Rough figures, taken from calculations and perturbed at random.

The approximate r2SCAN+rVV10 with HSE06 band edges number for the conduction-band edge of the top layer above that of the bottom layer of a PbI2/ZrS2 van der Waals heterostructure is about 0.80 eV.
The conduction-band edge of the top layer above that of the bottom layer obtained with approximate r2SCAN+rVV10 with HSE06 band edges for a BiOBr/Sb2Te2Se van der Waals heterostructure is 0.04 eV.
Turning to BiBrTe on WSe2, the approximate r2SCAN+rVV10 with HSE06 band edges conduction-band edge of the top layer above that of the bottom layer amounts to -0.73 eV.
Note on a MoSTe/Mo0.25W0.75Se2 van der Waals heterostructure: conduction-band edge of the top layer above that of the bottom layer with approximate r2SCAN+rVV10 with HSE06 band edges is about 0.35 eV.
As for a ZrSSe/Mo0.25W0.75Se2 van der Waals heterostructure, the conduction-band edge of the top layer above that of the bottom layer with approximate r2SCAN+rVV10 with HSE06 band edges comes out at -1.0 eV.
Going by approximate r2SCAN+rVV10 with HSE06 band edges, the conduction-band edge of the top layer above that of the bottom layer for Bi2Te2S on In2Se3-tet should be about -1.27 eV.
The approximate r2SCAN+rVV10 with HSE06 band edges prediction for the conduction-band edge of the top layer above that of the bottom layer of a GeH/HfSe2 van der Waals heterostructure (remark: unreliable, as it has next to no gap) is about 1.38 eV.
